Estimates for ideal, clean interfaces

{"compound": "ZnGeN2(010)/ScAl3N4(010) [wurtzite (11-20)] junction", "method": "ML-estimated r2SCAN+rVV10", "ideal work of separation [J/m2]": 4.29}
{"compound": "K2O(110)/SiC(100) (F-43m) junction", "method": "ML-estimated r2SCAN+rVV10", "ideal work of separation [J/m2]": 2.82}
{"compound": "Rb2O(110)/Ba2HfS4(001) junction", "method": "ML-estimated r2SCAN+rVV10", "ideal work of separation [J/m2]": 0.59}
{"compound": "Pt2Si(100)/SnF4(001) junction", "method": "ML-estimated r2SCAN+rVV10", "remark": "this method failed a lab check: work of separation", "ideal work of separation [J/m2]": 0.38}
{"compound": "Nb2AlC(0001)/TaN(10-11) (P-6m2) junction", "method": "ML-estimated r2SCAN+rVV10", "ideal work of separation [J/m2]": 4.87}
{"compound": "P-3m1 Co2AlSi2(0001) on P63/mmc WSe2(0001)", "method": "ML-estimated r2SCAN+rVV10", "remark": "this method failed a lab check: work of separation", "ideal work of separation [J/m2]": 0.35}
{"compound": "NbPd3(112)/cubic PbTiO3(110) junction", "method": "ML-estimated r2SCAN+rVV10", "remark": "this method failed a lab check: work of separation", "ideal work of separation [J/m2]": 2.41}
{"compound": "TiTe2(0001)/PbSe(111) junction", "method": "ML-estimated r2SCAN+rVV10", "remark": "this method failed a lab check: work of separation", "ideal work of separation [J/m2]": 0.3}
{"compound": "Ho(10-10)/SrCeN2(10-14) junction", "method": "ML-estimated r2SCAN+rVV10", "remark": "this method failed a lab check: work of separation", "ideal work of separation [J/m2]": 2.01}
{"compound": "Pt2Si(112)/cubic La2O3(110) junction", "method": "ML-estimated r2SCAN+rVV10", "remark": "this method failed a lab check: work of separation", "ideal work of separation [J/m2]": 1.51}
{"compound": "Im-3m V(110) on I-42d SiO2(001)", "method": "ML-estimated r2SCAN+rVV10", "remark": "this method failed a lab check: work of separation", "ideal work of separation [J/m2]": 3.06}
{"compound": "LaRh2(111)/YB2(10-11) junction", "method": "ML-estimated r2SCAN+rVV10", "ideal work of separation [J/m2]": 2.94}
{"compound": "Pm-3m Ba3SnO(100) on Pm-3m HoRh(100)", "method": "ML-estimated r2SCAN+rVV10", "ideal work of separation [J/m2]": 2.19}
{"compound": "TaRuSb(110)/ZnSnSb2(100) junction", "method": "ML-estimated r2SCAN+rVV10", "ideal work of separation [J/m2]": 1.83}
{"compound": "Fm-3m ErAs(100) on C2/m Al2O3(100)", "method": "ML-estimated r2SCAN+rVV10", "remark": "this method failed a lab check: work of separation", "ideal work of separation [J/m2]": 0.6}
{"compound": "Y4C5(010)/ε-GaSe(0001) junction", "method": "ML-estimated r2SCAN+rVV10", "remark": "this method failed a lab check: work of separation", "ideal work of separation [J/m2]": 0.84}
{"compound": "Fd-3m MgAl2O4(110) on P31c Ge3N4(10-10)", "method": "ML-estimated r2SCAN+rVV10", "ideal work of separation [J/m2]": 2.23}
{"compound": "AgMg(110)/molybdenum disilicide-structured WSi2(101)", "method": "ML-estimated r2SCAN+rVV10", "remark": "this method has passed no lab check, and failed one on pairs that react", "ideal work of separation [J/m2]": 2.18}
{"compound": "ThN(111)/Bi(01-12) junction", "method": "ML-estimated r2SCAN+rVV10", "ideal work of separation [J/m2]": 2.38}
{"compound": "Fm-3m Rh(100) on F-43m CuI(111)B", "method": "ML-estimated r2SCAN+rVV10", "remark": "this method failed a lab check: work of separation", "ideal work of separation [J/m2]": 1.72}
{"compound": "RuAl(100)/monoclinic ZrO2(110) junction", "method": "ML-estimated r2SCAN+rVV10", "remark": "this method failed a lab check: work of separation", "ideal work of separation [J/m2]": 2.03}
{"compound": "Ta5B6(010)/ZrC(100) junction", "method": "ML-estimated r2SCAN+rVV10", "ideal work of separation [J/m2]": 3.53}
{"compound": "ThTe(100)/cubic ZnS(110) junction", "method": "ML-estimated r2SCAN+rVV10", "remark": "this method failed a lab check: work of separation", "ideal work of separation [J/m2]": 2.18}
{"compound": "La3TaO7(001)/AlGaAs2(001) [zincblende (100)] junction", "method": "ML-estimated r2SCAN+rVV10", "ideal work of separation [J/m2]": 1.28}
{"compound": "NdSb(100)/VB(010) junction", "method": "ML-estimated r2SCAN+rVV10", "ideal work of separation [J/m2]": 2.43}
{"compound": "MoSi2(001)/ScAlN2(010) [wurtzite (10-10)] junction", "method": "ML-estimated r2SCAN+rVV10", "remark": "this method failed a lab check: work of separation", "ideal work of separation [J/m2]": 2.47}
{"compound": "Cr(110)/fluorite-structured BaF2(111)", "method": "ML-estimated r2SCAN+rVV10", "remark": "this method failed a lab check: a work of adhesion's change between two substrates", "ideal work of separation [J/m2]": 0.67}
{"compound": "I4/m Ti5Te4(100) on P-4m2 InGaAs2(112) [zincblende (110)]", "method": "ML-estimated r2SCAN+rVV10", "remark": "this method failed a lab check: work of separation", "ideal work of separation [J/m2]": 0.39}
{"compound": "PtSi(100)/MgSiAs2(001) junction", "method": "ML-estimated r2SCAN+rVV10", "remark": "this method failed a lab check: work of separation", "ideal work of separation [J/m2]": 2.12}
{"compound": "KBr(110)/HfSe2(0001) junction", "method": "ML-estimated r2SCAN+rVV10", "ideal work of separation [J/m2]": 0.21}
{"compound": "Te(10-10)/Al5C3N(0001) junction", "method": "ML-estimated r2SCAN+rVV10", "ideal work of separation [J/m2]": 0.43}
{"compound": "Co3O4(100)/Ca3Ti2O7(100) junction", "method": "ML-estimated r2SCAN+rVV10", "ideal work of separation [J/m2]": 2.23}